Crystal & Symmetry & Case & Functional & E_surf [J m-2] \\
\hline
C2 Pr1 Ru2(11-22) surface & P3m1, No. 156 & - & ML-r2SCAN & 1.68 \\
B1 Mo1 Te1(010) surface & Cmcm, No. 63 & - & ML-r2SCAN & 0.08 \\
NaVO3 (sodium vanadium trioxide) & R3c, No. 161 & (02-21) surface & ML-r2SCAN & 0.66 \\
Cd1 Hg6 S8 Zn1(10-14) surface & R3c, No. 161 & - & ML-r2SCAN & 0.30 \\
Mg1 N4 Ni1 Si2(102) surface & I-4, No. 82 & - & ML-r2SCAN & 2.13 \\
K4 S8 Sc1 Y3(01-15) surface & R-3m, No. 166 & - & ML-r2SCAN+rVV10 & 0.61 \\
Ba1 Cu1 Se3 Y1(131) surface & Cmcm, No. 63 & - & ML-r2SCAN & 0.52 \\
Ag1 Ca4 F1 O4(100) surface & I4/m, No. 87 & - & ML-PBEsol & 0.66 \\